Learned estimates of DFT results for materials that may not exist (not first-principles results)

With ML-DFT-r2SCAN, we obtain for CaCuGe in P4/nmm a resistivity at 300 K of 19.3 μΩ cm.
With ML-r2SCAN+rVV10, we obtain for Ag2CaSiSeS3 in P3m1 a bulk modulus of 57 GPa.
With ML-r2SCAN+rVV10 with HSE06 band edges, we obtain for monoclinic Bi2O3(10-1) on top of tetragonal SnO2(101) a valence offset (film less substrate) of 1.61 eV.
With ML-r2SCAN+rVV10, we obtain for LiYbS2 (lithium ytterbium sulfide) in R-3m a formation energy of -1.91 eV/atom.
Calculations on Na4RuH6 in R-3c with ML-DFT-HSE06 yield an electronic permittivity of 3.34.
Calculations on N on the O site (NO) in (H3O)LiSO4 in Pna21 with ML-r2SCAN with HSE06 band edges (remark: further charges may be stable) yield a transition level above valence band (0/-1) of 2.20 eV.
With an ML model of a learned potential, we obtain for melt-quenched amorphous SiAsTeS (atomic ratio Si:As:Te:S = 12:33:46:9) a density of 4.61 g/cm³.
Calculations on F on the N site (FN) in NaN in P212121 (optimal growth conditions for forming the defect) with ML-r2SCAN with HSE06 band edges (remark: further charges may be stable) yield a formation energy with Fermi level in mid gap of 1.78 eV.
Calculations on Co5Ni27Ge4Sb6Pd18 in R-3m with ML-r2SCAN+rVV10 yield a formation energy of -0.13 eV/atom.
Calculations on V4Ge4O13 in P-1 with ML-r2SCAN+U yield a shear modulus of 74 GPa.
With ML-r2SCAN+rVV10, we obtain for Na5Ta5Te6S4 in R-3 an electron effective mass of 0.97 m_e.
With ML-r2SCAN+rVV10, we obtain for melt-quenched amorphous LaN (atomic ratio La:N = 94:6, ρ = 2.479 g/cm³) (remark: a learned potential made the glass) a formation energy of -0.01 eV/atom.
Calculations on a SrLaAuTe3(001) slab in Cmcm with ML-r2SCAN+rVV10 yield an ionization potential of 5.04 eV.
Calculations on an Yb/ZnO(0001) Schottky junction with ML-DFT-r2SCAN yield an interface energy of -7.10 J/m².
With ML-r2SCAN+U, we obtain for the (010) surface of LuCuMg3 in P212121 a surface energy of 1.05 J/m2.
With ML-r2SCAN+rVV10, we obtain for Cmcm SnSe(010) on F-43m GaSb(110) (remark: this method failed a lab check) a work of separation of 0.35 J/m².
With ML-r2SCAN+rVV10, we obtain for melt-quenched amorphous Ti–O–N (39.4 at.% Ti, 24.2 at.% O and 36.4 at.% N) (remark: a learned potential made the glass) a Young's modulus of 164 GPa.
Calculations on largely disordered Ca3Ba on top of a-Al2O3 with ML-DFT-r2SCAN (remark: a learned potential made the glass) yield a unrelaxed work of separation of 3.01 J/m².
With ML-r2SCAN+rVV10, we obtain for a Mg2AlSbTe2(11-20) slab in P3m1 an ionization potential of 5.41 eV.
Calculations on Ca0.5Ba0.5HfO3/LaSc0.75Al0.25O3 grown on Na0.5Ag0.5SbO3(001) with an ML model of a dielectric-dependent hybrid with spin–orbit coupling (remark: this method failed a lab check) yield an electron barrier from the first layer into the second of 0.87 eV.
With ML-DFT-r2SCAN, we obtain for HfTiP4Mo2O20 in P1 a formation energy of -2.53 eV/atom.
Calculations on Rb3SrMg2F9 in P-3m1 with ML-DFT-r2SCAN yield a hole mass of 8.1 m_e.
Calculations on a Nb2CS2 contact to ML WSSe (Se side down) with ML-r2SCAN+rVV10 yield a unrelaxed work of separation of 0.36 J/m².
With ML-DFT-r2SCAN, we obtain for Hf2Fe3Si in P63/mmc a resistivity at 300 K of 34.7 μΩ cm.
With ML-HSE06 with spin–orbit coupling, we obtain for Cd0.5Mg0.5Se0.75Te0.25/In0.25Al0.625Ga0.125As0.3125Sb0.6875 grown on InAs(110) (remark: this method failed a lab check) a hole barrier from the first layer into the second of -1.26 eV.
Calculations on a WGe2/AlGaAs2(001) Schottky junction with ML-DFT-r2SCAN yield an interface energy of 1.37 J/m².
With ML-DFT-r2SCAN, we obtain for a dilute solid solution of calcium in Ru (ruthenium) in P63/mmc a heat of solution from its element of 2.90 eV.
Calculations on a CuCrScSe4(011) slab in Imma with ML-DFT-r2SCAN yield a surface energy of 0.60 J/m2.
Calculations on GaAs/In0.4375Ga0.5625As0.8125P0.1875 on Al0.125Ga0.875P(001) with ML-HSE06 with spin–orbit coupling (remark: this method failed a lab check) yield an electron barrier from the first layer into the second of -0.34 eV.
Calculations on SiRh on top of a-ZrO2 with ML-DFT-r2SCAN (remark: a learned potential made the glass) yield a unrelaxed work of separation of 1.65 J/m².
Calculations on a (001) slab of CsGaI4 (cesium tetraiodogallate) in P21/c (from the bulk band edges) with ML-DFT-HSE06 yield an ionization potential of 6.66 eV.
Calculations on a Ce3Au3Sb4(100) slab in I-43d with ML-r2SCAN+rVV10 yield a surface energy of 1.20 J/m2.